Estimated by a model fitted to DFT

ML-predicted r2SCAN+rVV10 predicts that the P6_3/mmc Ru2B3(10-11)/Pa-3 PdAs2(100) interface has a work per unit area to separate the interface into two free surfaces of 2.43 J/m^2.
ML-predicted r2SCAN+rVV10 predicts that the Pm-3m RuAl(110)/Fd-3m MgAl2O4(110) interface (remark: this method failed a lab check: work of separation) has a work per unit area to separate the interface into two free surfaces of 1.44 J/m^2.